All results below come from a machine-learned surrogate that estimates what the named method would give; none is a calculation or measurement. Some random noise has been added.

At the ML-predicted HSE06 level, the binding energy (positive if they attract) (between neutral defects) for a nearest-neighbor Sn_Ge–Zn_i pair in Ge is 0.7 eV.
Modelling the complex formed when the Cl interstitial joins a dopant-vacancy complex of composition ZnV in diamond-cubic Ge with ML-predicted HSE06, one finds that the interstitial binding energy (relative to the existing neutral cluster and a distant neutral interstitial, positive if bound) is 3.2 eV.
Result for the Pt_Ge-Fe_Ge complex in zinc blende SiGe (F-43m, long-range-ordered alloy), ML-predicted HSE06 level, binding energy (positive if they attract) (between neutral defects): about 0.3 eV.
Within ML-predicted HSE06, the complex binding energy (neutral defects, energy cost of separating the pair) for the $\mathrm{C_{Si}}$-$\mathrm{W_{Ge}}$ associate in zinc-blende SiGe (an ordered alloy) comes to about 1.2 eV.
